Approximate values from a learned model for materials that may not exist (not first-principles results)

According to ML-r2SCAN meta-GGA, LiSrZnAlO4 (Cmmm) has a modulus of rigidity of 59 GPa. According to ML-r2SCAN+rVV10, C28H14F10I4 (P-1) has an effective mass (holes) of 5.4 m_e. According to ML-r2SCAN+U+rVV10, Co(TaO3)2·2H2O (P2_1/c) has an electron band mass of 3.0 m_e. According to ML-r2SCAN meta-GGA, amorphous Zr66Hf23La11 oxynitride with 35% N (remark: a learned potential made the glass) has a static dielectric constant of 26.8. At the ML-r2SCAN meta-GGA level, Pr and Bi on each other's sites in praseodymium bismuth hafnium oxide (PrBiHf2O7) (Ima2) (charge: 0) shows an energy required to interchange two atoms on nearby lattice sites of -0.03 eV. At the ML-HSE06 + SOC level, In0.75Al0.25As/In0.125Ga0.875As0.25Sb0.75 on GaSb(001) (remark: this method failed a lab check) shows a conduction band discontinuity ΔEc (positive if higher in In0.125Ga0.875As0.25Sb0.75) of 0.25 eV. At the ML-GW (G0W0 from r2SCAN) level, Sr2ScSbO6 (P2_1/c) shows a predicted E_gap of 6.54 eV. According to ML-r2SCAN meta-GGA, a (010)-oriented surface of K3As4OCl6F7 (P1) has a specific surface energy of 0.09 J/m^2. According to ML-r2SCAN with HSE06 band edges, interstitial Li in SiO2 (P42/mnm) (in the growth that favours it most) (remark: further charges may be stable) has a formation energy (EF = Eg/2) of 2.85 eV. At the ML-RPBE level, a (001)-oriented surface of Fe-Zn-Ni compound Fe3Zn3Ni2 (P2/m) shows a RPBE-calculated carbon adsorption energy ΔE_C* of 3.21 eV. According to ML-r2SCAN+rVV10 with HSE06 band edges, Pm-3m TbHg(100) on Fm-3m LuN(100) (remark: this method failed a lab check; 4f levels left out) has an n-type SBH of -0.20 eV. At the ML-r2SCAN+rVV10 level, amorphous Ge46Sn32Si22 oxide (remark: a learned potential made the glass) shows a density of 4.28 g/cc.